{"formula": "KErS2 (10-14)/BaWO4 (001) heterostructure", "xc": "ML-r2SCAN+rVV10 with HSE06 band edges", "remark": "4f levels left out", "hole barrier from the film into the substrate [eV]": 2.93}